Estimated by a model fitted to DFT

1. Cu₃NbS₄(110)/NaO(101̄0) stack: surrogate r²SCAN+rVV10 work of separation 0.9 J/m²
2. Pd₇Se₂(001)/CeO₂(110) stack: surrogate r²SCAN+rVV10 (remark: this method failed a lab check: work of separation) work of separation 1.3 J/m²
3. CdTe(110)/VFeSb(110) stack: surrogate r²SCAN+rVV10 work of separation 1.3 J/m²
4. PtGe(001)/LaSeF(0001) stack: surrogate r²SCAN+rVV10 (remark: this method failed a lab check: work of separation) work of separation 0.7 J/m²
5. CoSi₂(110)/Nb₃Ge(110) stack: surrogate r²SCAN+rVV10 work of separation 4.4 J/m²
6. NiSb₂(010)/CuAlS₂(101) stack: surrogate r²SCAN+rVV10 (remark: this method failed a lab check: work of separation) work of separation 0.7 J/m²
7. LaCuO₃(011̄2)/Ir(111) stack: surrogate r²SCAN+rVV10 work of separation 3.2 J/m²
8. In(110)/Pt(110) stack: surrogate r²SCAN+rVV10 work of separation 3.8 J/m²
9. TiAl₃(112)/Sb₂Te(0001) stack: surrogate r²SCAN+rVV10 work of separation 1.1 J/m²
10. PtIn₂(111)/HfIr₃(110) stack: surrogate r²SCAN+rVV10 work of separation 3.4 J/m²
11. Cmcm ScGe(001) on Cmcm ZrSi2(010): surrogate r²SCAN+rVV10 work of separation 2.8 J/m²
12. ScAl₃(100)/ZnSe(110) stack: surrogate r²SCAN+rVV10 (remark: this method failed a lab check: work of separation) work of separation 1.1 J/m²
13. MgAu(111)/Nb(111) stack: surrogate r²SCAN+rVV10 work of separation 3.7 J/m²
14. I4/mmm MoSi2(101) on P-4m2 Si3Ge(210) [diamond structure (310)]: surrogate r²SCAN+rVV10 (remark: this method failed a lab check: work of separation) work of separation 2.4 J/m²
15. CuAu₃(100)/InGaAs₂(112) [zincblende (110)] stack: surrogate r²SCAN+rVV10 (remark: this method failed a lab check: work of separation) work of separation 1.6 J/m²
16. NdHg(100)/Sr₃Sn₂O₇(100) stack: surrogate r²SCAN+rVV10 (remark: this method failed a lab check: work of separation) work of separation 1.3 J/m²
17. P6/mmm ThIr5(10-10) on P42/mnm TaO2(110): surrogate r²SCAN+rVV10 work of separation 2.7 J/m²
18. WTe₂(001)/CsN₃(110) stack: surrogate r²SCAN+rVV10 (remark: this method failed a lab check: work of separation) work of separation 0.1 J/m²
19. LaZn₅(101̄0)/Tm(101̄0) stack: surrogate r²SCAN+rVV10 work of separation 2.9 J/m²
20. PrCd(100)/KZnF₃(100) stack: surrogate r²SCAN+rVV10 (remark: this method failed a lab check: work of separation) work of separation 2.5 J/m²
21. TiSi₂(021) (Cmcm)/Pt₂Si(101) stack: surrogate r²SCAN+rVV10 work of separation 2.7 J/m²
22. NbGe₂(0001)/Ti₃AlC(100) stack: surrogate r²SCAN+rVV10 work of separation 3.7 J/m²
23. P21 HfZrO4(001) [ferroelectric hafnia (100)] on Pnnm InS(100): surrogate r²SCAN+rVV10 work of separation 0.7 J/m²
24. Nb₅Si₃(110)/Mo₃Ga(110) stack: surrogate r²SCAN+rVV10 work of separation 4.8 J/m²